Rough figures, taken from calculations and perturbed at random.

At the approximate r2SCAN+rVV10 with HSE06 band edges level, the conduction band offset ΔE$_{c}$ (positive if lower in Te) for P63mc CdSe(11-20) on P3121 Te(10-10) is about -0.2 eV.
The unrelaxed interfacial cleavage energy for WS$_{2}$ monolayer on a ZrSiSe electrode, according to approximate r2SCAN+rVV10, is about 0.93 J/m².
The GB segregation energy E$_{seg}$ per defect that approximate LDA (Quantum ESPRESSO, on a learned potential's structure) assigns to the Ru (10$\bar{1}$3) GB + S interstitial (site #1) is -0.58 eV.
The metastable (-1/-2) level's depth below the conduction band minimum for a pair made of interstitial H and a P dopant on a Si site in alpha-quartz SiO$_{2}$ (P3$_{2}$21) (remark: the host may rearrange around P_Si–H_i(-2)), according to approximate HSE06, is 1.0 eV.
The short answer is that the approximate PBE0 (-1/-2) level relative to the valence band maximum for a pair made of a Li dopant on a Zn site and an Ag dopant on a Zn site in ZnO is about 2.1 eV.
Result for AlN(0001) covered by ScRu (remark: this method failed its lab check), approximate r2SCAN with HSE06 band edges level, φ$_{Bn}$: about 2.38 eV.
Modelling a pair made of a N self-interstitial and a Ga dopant on an Al site in AlN with approximate r2SCAN, one finds that the (+2/+1) level relative to the valence band maximum is about 0.19 eV.
Modelling a BN/PtSeTe heterobilayer (remark: this method failed a lab check: barrier for holes) with approximate r2SCAN+rVV10 with HSE06 band edges, one finds that the valence band offset ΔE$_{v}$ (positive if lower in BN) is 2.23 eV.
Method: approximate HSE06; property: E$_{mig}$ for 3D diffusion; structure: F migration by the interstitial mechanism in CdTe (F-43m, zinc-blende, charge -1); value: 0.98 eV.
Based on approximate r2SCAN, the energy of the highest-lying transition state in which the impurity atom moves for the Sn–vacancy pair moving on the Y sublattice in rhombohedral YOF (q = -2) is estimated at about 2.49 eV.
Question: For the Sb-for-Si substitution in layer 2 of a-Co$_{0.50}$Si$_{0.50}$/Si interface sample 2 (site 4, NN: 1 Co + 4 Si), what is the energy change on segregation from the bulk in approximate r2SCAN (VASP, relaxed, k points: 4, spin orbit: False)? Answer: about -0.70 eV.
If you need the binding energy of the complex (> 0 is attractive) for ($\mathrm{Be_{In}}$-$\mathrm{C_{P}}$)$^{•••}$ formed from $\mathrm{Be_{In}}$′ + $\mathrm{C_{P}}$′ + 5 h⁺ for a pair made of a C dopant on a P site and a Be dopant on an In site in InP (remark: Be_In–C_P(+3) has rearranged away from the named sites), approximate HSE06 gives about 0.72 eV.
[approximate HSE06] The (0/-1) level relative to the valence band maximum for a pair made of a W dopant on a Hf site and a La dopant on a Zr site in ordered Hf$_{0.5}$Zr$_{0.5}$O$_{2}$ (Pc, atomically ordered alloy) is about 3.98 eV.
The approximate r2SCAN functional places the interfacial segregation energy relative to bulk GaN for Sc in place of Al or Ga at the interface of Al0.25Ga0.75N on GaN(0001) (0.95×10¹⁴ per cm²) at -0.1 eV.
If you need the valence band offset ΔE$_{v}$ (positive if lower in Si$_{0.5625}$Ge$_{0.40625}$Sn$_{0.03125}$) for a Si/Si$_{0.5625}$Ge$_{0.40625}$Sn$_{0.03125}$ heterostructure, strained to Si (001), approximate HSE06 + spin-orbit coupling gives about -0.36 eV.
If approximate r2SCAN is used for the Si/Si$_{0.75}$Ge$_{0.25}$(001) heterostructure with Zn replacing an interfacial Ge or Si atom (1.66×10¹⁴ cm⁻²) (remark: the alloy is an ordered stand-in), the resulting interfacial segregation energy relative to bulk Si$_{0.75}$Ge$_{0.25}$ is 0.0 eV.
Here the 3D migration energy E$_{m}$ (upper bound) for Sb diffusing interstitially in β-Ga$_{2}$O$_{3}$ (q = +5) (remark: r2SCAN's barrier changed by +0.42 eV from the smaller supercell to the larger, so it may not be converged in the cell's size; In r2SCAN a form with the displaced host atom further from the guest, or the host further rearranged, lies up to 0.7 eV below the lowest compact form; The r2SCAN search in 90 sites also met a path whose top is at only about 1.3 eV) is given by approximate r2SCAN as about 3.1 eV.
Modelling a Zn$_{2}$PN$_{3}$(100) [Cmc2$_{1}$]/Ba$_{2}$ZrO$_{4}$(110) [I4/mmm] junction with approximate r2SCAN+rVV10 with HSE06 band edges, one finds that the conduction band offset ΔE$_{c}$ (positive if lower in Ba$_{2}$ZrO$_{4}$) is 0.7 eV.
